Formula	Functional	Remark	Band offset CBM(second layer) − CBM(first layer) [eV]
InGaP (In content 50%)/InAs interface, strained to GaAs (001)	ML-HSE06 + spin-orbit coupling	this method failed a lab check	-0.78